Machine-learning estimates, not calculations

Interstitial Ca atoms in the +2 charge state in WSe2 (bulk 2H) was studied in ML-predicted r2SCAN, where its long-range migration barrier equals 1.5 eV.
A nearest-neighbor pair of an extra, interstitial Cl atom and Br in place of one Si atom in silicon was studied in estimated HSE06 (remark: shallow levels aren't counted), where its ε(+1/0) measured down from the conduction band edge equals 0.39 eV.
Within estimated HSE06, a vacancy on the O sublattice with the Ni_i defect as its nearest neighbour in rutile GeO2 is found to have a complex binding energy, v_O(0) + Ni_i(0) → v_O–Ni_i(0) of 1.26 eV.
Within estimated HSE06, In on Sn's site next to S on O's site in rutile SnO2 (remark: shallow levels aren't counted) is found to have a transition level for +3/+1 relative to the VBM of 1.36 eV.
Sb occupying one Si site paired with the O_Si substitutional defect at nearest-neighbour distance in 3C-SiC was studied in estimated HSE06, where its equilibrium binding energy at the valence band's top equals -0.74 eV.
A Na_Hf substitution beside La on the Hf site in monoclinic HfO2 was studied in ML-predicted HSE06 (remark: shallow levels aren't counted), where its depth of the +1/0 level below the CBM equals 5.15 eV.
Arsenic in place of one hafnium atom next to calcium at a zirconium site in Hf0.5Zr0.5O2 in hafnia's polar orthorhombic form, with Hf and Zr in alternate (001) planes was studied in ML-estimated HSE06, where its fixed-charge binding energy (q = -1) equals 0.73 eV.
Within surrogate DFT-HSE06, a pair made of a vanadium interstitial and In replacing Mo in 2H-MoS2 (P63/mmc, No. 194) is found to have a binding energy of the complex for In_Mo⁻² + vanadium_i⁺² → (In_Mo–vanadium_i)⁰ (> 0 is attractive) of 1.89 eV.
An interstitial vanadium atom adjacent to a La-for-Si substitution in beta-Si3N4 was studied in ML-predicted HSE06, where its binding energy (positive if they attract) (La_Si(0) + vanadium_i(+2) → La_Si–vanadium_i(+2)) equals 1.08 eV.
Within surrogate HSE06, the Ca-on-Zr substitution in the first coordination shell of As at a site normally held by Zr in m-ZrO2 (remark: shallow levels aren't counted) is found to have a transition level above valence band (-1/-3) of 3.56 eV.
Na on In's site next to a vacancy of In in bixbyite In2O3 was studied in ML-estimated HSE06, where its neutral-state association energy equals 1.99 eV.
The O interstitial in charge state -2 in C (diamond-cubic) was studied in ML-estimated r2SCAN, where its migration enthalpy equals 2.39 eV.
Interstitial vanadium next to the O vacancy in α-BeO was studied in surrogate HSE06 (remark: shallow levels aren't counted), where its transition level above valence band (+4/+3) equals 1.74 eV.
Within estimated HSE06, Hf on Al's site next to interstitial C in alpha-Al2O3 (R-3c) is found to have a binding energy (attraction positive) for Hf_Al(+1) + C_i(-2) → Hf_Al–C_i(-1) of 2.52 eV.
A nearest-neighbor pair of interstitial beryllium and indium at a zirconium site in zircon-type ZrSiO4 was studied in ML-predicted HSE06 (remark: shallow levels aren't counted), where its transition level above valence band (+1/-1) equals 5.34 eV.
Within ML-HSE06, a nearest-neighbor pair of interstitial nitrogen and scandium in place of one titanium atom in tetragonal SrTiO3 (I4/mcm) is found to have a binding energy of the +2 complex of 0.21 eV.
The -1 state of Re(Ge) diffusing via V(Ge) in Ge (diamond-cubic) was studied in surrogate r2SCAN, where its migration energy equals 1.83 eV.
The O_Te-V_Te pair, q = 0 in CdTe (zinc-blende) was studied in ML-r2SCAN, where its energy barrier for diffusion (excluding formation) equals 1.71 eV.
Within ML-predicted HSE06, the La-on-In substitution and the N interstitial side by side in CuAu-I ordered InGaAs2 (P-4m2) (an ordered alloy) is found to have a binding energy (attraction positive) for La_In(0) + N_i(+1) → La_In–N_i(+1) of 0.36 eV.
Within estimated HSE06, the Cr_i-O_i pair in fluorite CaF2 is found to have a binding energy for Cr_i(+1) + O_i(-2) → Cr_i–O_i(-1) of 1.42 eV.
Within ML-predicted r2SCAN, interstitial Mn atoms in the 0 charge state in Y2O3 (Ia-3) (bixbyite) is found to have a migration energy of 0.72 eV.
Interstitially diffusing Cr carrying total charge 0 in Si2N2O (Cmc21) (orthorhombic) was studied in ML-predicted HSE06, where its hopping barrier for long-range diffusion equals 0.45 eV.
Within surrogate HSE06, the 1NN complex of Mg occupying one Hf site with the B-on-Si substitution in HfSiO4 (I41/amd) is found to have a binding energy of the complex formed via B_Si(0) + Mg_Hf(0) → B_Si–Mg_Hf(0) of 1.23 eV.
Within ML-HSE06, a complex of F on the O site and an extra, interstitial O atom in α-quartz SiO2 is found to have a binding energy evaluated at the valence band's top of -0.41 eV.